Estimates, from a fitted model

# ML-estimated average volume per atom [Å³ per atom]; ML-estimated formation enthalpy [eV/atom]
Ge3MnNa3Np3O17: 13.6, -2.5
ZrNp4Hg2H6Cl4: 17.4, -1.0
UAs2Pb2O10: 15.3, -2.0